Estimated by a model fitted to DFT

P63/mmc Cd(0001) on Pm-3m SrHg(110) / estimated r2SCAN+rVV10 / work of separation 1.3 J/m²
LaTe(100) [Fm$\bar{3}$m]/Co$_{2}$AlSi$_{2}$(11$\bar{2}$0) [P$\bar{3}$m1] junction / estimated r2SCAN+rVV10 / work of separation 1.7 J/m²
R-3m KErS2(10-14) on F-43m GaSb(110) / estimated r2SCAN+rVV10 / work of separation 0.4 J/m²
Ta$_{2}$Si(101) [I4/mcm]/GaF$_{3}$(01$\bar{1}$2) [R$\bar{3}$c] junction / estimated r2SCAN+rVV10 (remark: this method failed a lab check: work of separation) / work of separation 1.3 J/m²
NiTiO$_{3}$(0001) [R$\bar{3}$]/ScAlO$_{3}$(110) [Pnma] junction / estimated r2SCAN+rVV10 / work of separation 2.3 J/m²
ScB$_{2}$(0001) [P6/mmm]/SrGa$_{4}$O$_{7}$(100) [C2/c] junction / estimated r2SCAN+rVV10 (remark: this method failed a lab check: work of separation) / work of separation 3.8 J/m²
C2/m CuAl(11-2) on Fm-3m HfC(100) / estimated r2SCAN+rVV10 / work of separation 2.2 J/m²
Pt$_{2}$Si(100) [I4/mmm]/FePd(001) [P4/mmm] junction / estimated r2SCAN+rVV10 / work of separation 3.8 J/m²